At the ML-r²SCAN+rVV10 level, C8H10N4NiO6Se2 (space group P-1) shows a predicted gap slope with log volume of 0.94 eV.

According to ML-r²SCAN+U, TeCr2S5 (space group Cmcm) has a predicted gap slope with log volume of 1.27 eV.

At the ML-r2SCAN level, Cs4AsS5 (space group C2/m) shows a predicted gap slope with log volume of 0.09 eV.

At the ML-r2SCAN level, Rb2YF5 (space group Pnma) shows a predicted gap slope with log volume of -4.73 eV.

According to ML-r2SCAN, the strontium radium fluoride SrRaF4 (space group P4/mmm) has a predicted gap slope with log volume of -3.53 eV.

According to ML-r2SCAN, Na4Li2Mg6Fe3H24 (space group P2_1/c) has a predicted gap slope with log volume of -1.23 eV.

At the ML-r2SCAN level, BaCu2Se2 (space group I4/mmm) shows a predicted gap slope with log volume of 1.55 eV.

At the ML-r²SCAN+U level, the magnesium scandium vanadium oxide MgScV4O11 (space group Cmcm) shows a predicted gap slope with log volume of 0.86 eV.